A fitted model's guesses for possibly hypothetical materials (not simulated directly)

* Ba₂Te₆₁Se₃₇ glass: ML-r2SCAN+rVV10 (remark: a learned potential made the glass) density ρ 5.35 g/cm^3
* (HfO₂)₀.₈₃₆(Ta₂O₅)₀.₀₅₈(MgO)₀.₁₀₆ glass: ML-r2SCAN+rVV10 (remark: a learned potential made the glass) density ρ 8.98 g/cm^3
* Ge₅₄Te₇Se₃₉ glass: ML-r2SCAN+rVV10 (remark: a learned potential made the glass) density ρ 4.94 g/cm^3
* amorphous In54Se35Zr11: ML-r2SCAN+rVV10 (remark: a learned potential made the glass) density ρ 6.09 g/cm^3
* (In₂O₃)₀.₃₂₆(SiO₂)₀.₅₅₁(Ga₂O₃)₀.₁₂₃ glass: ML-r2SCAN+rVV10 (remark: a learned potential made the glass) density ρ 4.81 g/cm^3
* Sb₄₃P₁₅Se₄₂ glass: ML-r2SCAN+rVV10 (remark: a learned potential made the glass) density ρ 5.09 g/cm^3
* B₀.₇₅Si₀.₂₅O₁.₅₀₆N₀.₀₇₉ glass: ML-r2SCAN+rVV10 (remark: a learned potential made the glass) density ρ 2.05 g/cm^3
* (HfO₂)₀.₇₆₅(La₂O₃)₀.₁₃₆(Sc₂O₃)₀.₀₉₉ glass: ML-r2SCAN+rVV10 (remark: a learned potential made the glass) density ρ 7.91 g/cm^3
* (SiO₂)₀.₈₄₆(K₂O)₀.₀₉₉(ZrO₂)₀.₀₅₅ glass: ML-r2SCAN+rVV10 (remark: a learned potential made the glass) density ρ 2.34 g/cm^3
* Ge₃₁Si₂₅Te₁₂S₃₂ glass: ML-r2SCAN+rVV10 (remark: a learned potential made the glass) density ρ 3.45 g/cm^3
* (ZnO)₀.₅₉₆(SnO₂)₀.₃₄(In₂O₃)₀.₀₆₄ glass: ML-r2SCAN+rVV10 (remark: a learned potential made the glass) density ρ 6.23 g/cm^3
* (TeO₂)₀.₈₂₄(Ta₂O₅)₀.₁₇₆ glass: ML-r2SCAN+rVV10 (remark: a learned potential made the glass) density ρ 6.15 g/cm^3
* Hf₃₅As₁₉Sb₂₅Te₂₁ glass: ML-r2SCAN+rVV10 (remark: a learned potential made the glass) density ρ 8.44 g/cm^3
* Co₈₀B₂₀ glass (at.%): ML-r²SCAN (remark: a learned potential made the glass) density ρ 8.41 g/cm^3
* amorphous Hf53Ti24Al23 oxide: ML-r2SCAN+rVV10 (remark: a learned potential made the glass) density ρ 7.06 g/cm^3
* amorphous Te86Fe14 oxide: ML-r2SCAN+rVV10 (remark: a learned potential made the glass) density ρ 5.49 g/cm^3